All values below are estimates from a machine-learned model of what the named method would give, not calculations or measurements. Some random noise has been added.

The segregation energy per dopant atom that estimated r2SCAN assigns to substitutional C at the boundary between Si(001) and a film of amorphous Sc0.9Hf0.1O1.55 (remark: an idealized interface; a learned potential made the glass) is -1.0 eV.
What does estimated r2SCAN give for the bulk-to-interface transfer energy (dopant energy at the best interface site minus that in the semiconductor) of interstitial Ru at an interface site in the TiPt3 (relaxed from COD 1539263)/Si(110) stack (remark: an idealized interface)? -2.11 eV.
The entry for a single Au interstitial in the interfacial region of TaNi2Ga/Si(110) (remark: an idealized interface) records the estimated r2SCAN energy of segregation (dopant at the optimal interface site minus dopant in the semiconductor) as -3.0 eV.
Property: segregation energy (energy change on moving the dopant from inside the semiconductor to its most stable interface site); system: an extra vanadium atom between lattice sites at the interface of Ge(111) with an overlayer of Tl (hcp) (remark: an idealized interface); estimated r2SCAN value: about -1.6 eV.
The estimated r2SCAN number for the segregation energy (best interface site versus semiconductor bulk, negative values favour pile-up) of one B atom in place of a host Si atom at the buried interface of Rh-covered Si(001) (remark: an idealized interface) is -1.09 eV.
In the case of interstitial S at the buried interface of NiGe-covered Ge(001) (remark: an idealized interface), the segregation energy from estimated r2SCAN is -1.1 eV.
Based on estimated r2SCAN, the segregation energy (negative when the best interface site is more stable than a site inside the semiconductor) for amorphous La0.6Al0.4O1.5 on Ge(001) with substitutional In at the interface (remark: an idealized interface; a learned potential made the glass) is estimated at 0.0 eV.
Turning to substitutional Sb at the interface that Si(110) forms with CuS2 (remark: an idealized interface), the estimated r2SCAN best-site segregation energy amounts to about -0.4 eV.
Method: estimated r2SCAN; property: bulk-to-interface transfer energy (dopant energy at the best interface site minus that in the semiconductor); structure: C at a site normally held by Si sitting between the LaPd3 film and the Si(001) surface (remark: an idealized interface); value: -0.8 eV.
Checked the estimated r2SCAN bulk-to-interface transfer energy (dopant energy at the best interface site minus that in the semiconductor) for an interface between Ta and Si(110) containing the C_i defect (remark: an idealized interface) and got -2.5 eV.
According to estimated r2SCAN, the best-site segregation energy (interface minus semiconductor interior) for Bi on a host lattice site at the Si(001) face beneath a layer of RhGa (remark: an idealized interface) equals -1.6 eV.
With exchange and correlation described by estimated r2SCAN, the interface segregation energy (lowest-energy interface site minus semiconductor bulk site) for Al occupying one Si site at the interface of Si(001) with an overlayer of Ni2Ga3 (remark: an idealized interface) is about -1.3 eV.
